Estimated by a model fitted to DFT

ML-r2SCAN+rVV10 predicts that Fd-3m LiGa(111) on P63mc MgTe(10-10) (remark: this method failed a lab check: work of separation) has a separation work of 0.71 J m⁻².

ML-r2SCAN+rVV10 gives P6<sub>3</sub>/mmc Ti<sub>2</sub>AlN (0001) covered by Cmcm VB (001) a separation work of 5.1 J m⁻².

ML-r2SCAN+rVV10 predicts that R-3m NaN<sub>3</sub> (11-20) covered by I4<sub>1</sub>md TaP (001) (remark: this method failed a lab check: work of separation) has a separation work of 2.42 J m⁻².

ML-r2SCAN+rVV10 predicts that Fm-3m CaTe (100) covered by Pm-3n Cr<sub>3</sub>Si (111) (remark: this method failed a lab check: work of separation) has a separation work of 1.29 J m⁻².

ML-r2SCAN+rVV10 predicts that R-3m PtCoO2(0001) on R-3m RbErS2(10-14) (remark: this method failed a lab check: work of separation) has a separation work of 2.13 J m⁻².

ML-r2SCAN+rVV10 gives Pnma PdGe (011) covered by P6<sub>3</sub>/mmc Cd (0001) a separation work of 1.53 J m⁻².

ML-r2SCAN+rVV10 gives a Rh (111) coating on RhSi (001) (remark: this method has passed no lab check, and failed one on pairs that react) an ideal work of separation (W<sub>sep</sub>) of 3.94 J m⁻².

ML-r2SCAN+rVV10 predicts that Pmc2<sub>1</sub> AlGaN<sub>2</sub> (010) [wurtzite (10-10)] covered by Pbam Ru<sub>5</sub>Si<sub>3</sub> (010) (remark: this method failed a lab check: work of separation) has a separation work of 2.33 J m⁻².

ML-r2SCAN+rVV10 gives P63/mmc Ti(0001) on Pnma ZrGe(110) a separation work of 3.28 J m⁻².

ML-r2SCAN+rVV10 predicts that Fm-3m HfO<sub>2</sub> (110) covered by C2/c Ta<sub>6</sub>S (100) (remark: this method failed a lab check: work of separation) has a separation work of 2.01 J m⁻².

ML-r2SCAN+rVV10 predicts that Pm-3m BaNbO<sub>3</sub> (111) covered by P-3m1 PtSe<sub>2</sub> (0001) has a separation work of 1.83 J m⁻².

ML-r2SCAN+rVV10 gives Ir(001) on ZrC(001) (rock salt structure) (remark: this method has passed no lab check, and failed one on pairs that react) an ideal work of separation (W<sub>sep</sub>) of 3.85 J m⁻².

ML-r2SCAN+rVV10 predicts that P6222 TaGe2(10-10) on P42/mnm MoO2(001) has a separation work of 2.35 J m⁻².

ML-r2SCAN+rVV10 predicts that I4/mmm Mn<sub>2</sub>Au (001) covered by I4/mmm WSi<sub>2</sub> (110) has a separation work of 3.34 J m⁻².

ML-r2SCAN+rVV10 predicts that Pnma Ni<sub>2</sub>Ge (100) covered by Pm-3m TmAu (110) has a separation work of 2.8 J m⁻².

ML-r2SCAN+rVV10 gives Fm-3m NaCl (110) covered by Pnma Sb<sub>2</sub>Se<sub>3</sub> (101) a separation work of 0.21 J m⁻².

ML-r2SCAN+rVV10 predicts that Fm-3m AgCl (100) covered by P2<sub>1</sub>/m PbTi<sub>3</sub>O<sub>7</sub> (001) has a separation work of 0.6 J m⁻².

ML-r2SCAN+rVV10 gives F-43m InP (111)B covered by F-43m ZnSe (111)B a separation work of 0.95 J m⁻².

ML-r2SCAN+rVV10 gives P2/c ZnWO<sub>4</sub> (110) covered by F-43m GaAs (110) a separation work of 0.71 J m⁻².

ML-r2SCAN+rVV10 gives I-42d CuPN2(100) on Pnma Sn2S3(001) a separation work of 1.03 J m⁻².

ML-r2SCAN+rVV10 predicts that Im-3m W(110) on Immm V3B4(112) has a separation work of 5.84 J m⁻².

ML-r2SCAN+rVV10 gives P63/mmc Nb2AlC(0001) on P42/mnm IrO2(110) a separation work of 5.07 J m⁻².

ML-r2SCAN+rVV10 predicts that Pm-3m TlCl (100) covered by Pm-3n Nb<sub>3</sub>Ge (100) (remark: this method failed a lab check: work of separation) has a separation work of 0.97 J m⁻².

ML-r2SCAN+rVV10 gives Pnma Ca<sub>2</sub>GeO<sub>4</sub> (010) covered by R-3m B<sub>13</sub>C<sub>2</sub> (01-12) (remark: this method failed a lab check: work of separation) a separation work of 1.92 J m⁻².